{"compound": "Na3CrN3", "space_group": "Cmc21", "method": "ML-DFT-HSE06", "estimated bandgap energy [eV]": 2.0}
{"compound": "AlAcO3", "space_group": "P21/m", "method": "ML-GW (G0W0 from r2SCAN)", "estimated bandgap energy [eV]": 6.1}
{"compound": "Hg4Zn3BeSe8", "space_group": "P1", "method": "ML-G0W0 with spin-orbit coupling", "estimated bandgap energy [eV]": 1.2}
{"compound": "Ag3HfF7", "space_group": "Cm", "method": "ML-DFT-HSE06", "estimated bandgap energy [eV]": 3.4}